Surrogate-model predictions

ML-HSE06 predicts that Sb substituting for Si directly beside a single Cu interstitial in 3C-SiC has a complex binding energy with E_F at mid-gap of -0.43 eV.
estimated HSE06 gives Ba on Al's site next to C on O's site in alpha-Al2O3 (R-3c) a fixed-charge binding energy for Ba_Al(-1) + C_O(0) → Ba_Al–C_O(-1) of 1.19 eV.
ML-estimated r2SCAN predicts that the +1 state of Bi atom at an interstitial site in BeO (P63mc) (wurtzite) has a hopping barrier for long-range diffusion of 1.52 eV.
surrogate HSE06 predicts that a nearest-neighbor pair of rhenium in place of one gallium atom and a Lu_Ga substitution in alpha-GaN has a binding energy (positive if they attract) (Fermi level at the conduction band's bottom) of 0.23 eV.
estimated HSE06 gives Nb at a Si site paired with a H atom at an interstitial site in α-quartz SiO2 a charge-conserving binding energy for Nb_Si(-1) + H_i(-1) → Nb_Si–H_i(-2) of -0.11 eV.
surrogate HSE06 predicts that C on Zr's site next to interstitial H in HfZrO4 (Pc) (an ordered alloy) has a binding energy of the complex formed via C_Zr(0) + H_i(+1) → C_Zr–H_i(+1) of 1.33 eV.
ML-estimated HSE06 predicts that a nearest-neighbor pair of a Cu interstitial and F replacing an O atom in ferroelectric orthorhombic HfO2 (remark: shallow levels aren't counted) has a ε(+2/0) referenced to the valence band edge of 4.67 eV.
ML-estimated HSE06 gives C replacing an O atom paired with interstitial Ni in monoclinic Ga2O3 (remark: shallow levels aren't counted) a transition level above valence band (+6/+4) of 1.51 eV.
ML-HSE06 predicts that the nearest-neighbour configuration of Na on the Si sublattice and the Pd_Si substitutional defect in diamond cubic Si (Fd-3m) has a binding energy (positive if they attract) (Na_Si(-1) + Pd_Si(0) → Na_Si–Pd_Si(-1)) of 1.77 eV.
estimated HSE06 gives the Ga_Mo-N_S pair in 2H-MoS2 (remark: shallow levels aren't counted) a (-2/-3) level measured from the valence band maximum of 1.09 eV.
ML-HSE06 gives the Cl_As-Si_As complex in zinc-blende GaAs a binding energy (positive if they attract) (between neutral defects) of 1.37 eV.
ML-r2SCAN predicts that In migration by the interstitial mechanism in ZrO2 (P42/nmc) (tetragonal, charge +1) has a migration barrier of 1.39 eV.
ML-estimated HSE06 predicts that aluminum at a germanium site next to a selenium atom occupying an oxygen site in quartz-type GeO2 has a pair binding energy at total charge 0 of 1.4 eV.
surrogate HSE06 gives a vacancy of C next to interstitial Cu in C (Fd-3m) a binding energy associated with v_C(-1) + Cu_i(-1) → v_C–Cu_i(-2) of 6.72 eV.
ML-estimated r2SCAN gives O-site S with an adjacent O vacancy with charge -2 in bixbyite Sc2O3 a migration barrier of 3.24 eV.
estimated HSE06 predicts that Ca substituting for Si next to Nb replacing a Si atom in Si2N2O (Cmc21) has a binding energy (attraction positive) for Ca_Si(0) + Nb_Si(+1) → Ca_Si–Nb_Si(+1) of 0.94 eV.
estimated HSE06 predicts that the C_N-Mg_Si complex in β-Si3N4 has a binding energy for all-neutral constituents of 1.87 eV.
ML-predicted HSE06 gives the S_Ge substitutional defect adjacent to Te on the Ge sublattice in germanium a binding energy evaluated at the conduction band's bottom of 1.67 eV.
ML-estimated HSE06 predicts that the Ta_In-Y_In pair in zinc-blende InP (remark: shallow levels aren't counted) has a +2/+1 level, VBM-referenced of 0.97 eV.
ML-estimated HSE06 predicts that Cd_int carrying total charge 0 in HfSiO4 (zircon-type) has a hopping barrier for long-range diffusion of 0.33 eV.
estimated HSE06 gives the Ga_La-Zr_La complex in rhombohedral LaAlO3 (R-3c) a binding energy for all-neutral constituents of 0.32 eV.
ML-estimated HSE06 gives a nearest-neighbor pair of Sn substituting for B and Al in place of one B atom in bulk hexagonal BN a pair binding energy (Al_B(0) + Sn_B(-1) → Al_B–Sn_B(-1)) of 0.57 eV.
ML-predicted HSE06 gives the first-neighbour pair formed by C occupying one Ge site and Zr substituting for Ge in SiGe, ordered as zinc blende (the real alloy is random) a binding energy (positive if they attract) (between neutral defects) of 0.28 eV.
ML-r2SCAN gives S_i [-2] in bulk 2H-WSe2 a migration barrier of 1.42 eV.
surrogate HSE06 gives Zr on interstitial sites with charge +2 in ZnO (wurtzite) a diffusion barrier of 1.32 eV.
estimated HSE06 gives substitutional Na on the Al sublattice beside As substituting for N in 2H-AlN (remark: shallow levels aren't counted) a transition level above valence band (+3/+2) of 0.84 eV.
ML-predicted HSE06 gives As on Te's site next to Fe on Zn's site in zinc-blende ZnTe a binding energy (attraction positive) for As_Te(0) + Fe_Zn(+1) → As_Te–Fe_Zn(+1) of 0.57 eV.